Estimated by a model fitted to DFT

Formula; Symmetry; System; Functional; Remark; Result
ZnO; -; phosphorus-vacancy pair (PZn–VZn); ML-predicted hybrid DFT (HSE06); shallow levels aren't counted; transition level below conduction band (+2/+1) 2.33 eV
α-SnO; #129; yttrium-sodium pair (Y_Sn–Na_i); ML-predicted hybrid DFT (HSE06); -; binding energy (positive if they attract) (between neutral defects) -0.27 eV
beta-Ga2O3; #12; arsenic-zirconium pair (AsO–ZrGa); ML-hybrid DFT (HSE06); -; binding energy (positive if they attract) (between neutral defects) 1.79 eV
InGaZnO4; #10; magnesium-antimony pair (MgIn–SbZn), ordered alloy structure; estimated hybrid DFT (HSE06); -; binding energy (positive if they attract) (between neutral defects) 2.92 eV